ML estimates for materials that may not exist (not calculations)

Hf2MnIn (space group P4/mmm), (211) facet; ML-DFT (r2SCAN); surface energy 1.78 J/m²
LaTi12Ge3Ru3Pt3 (space group Fddd), (111) facet; ML-DFT (r2SCAN); surface energy 1.86 J/m²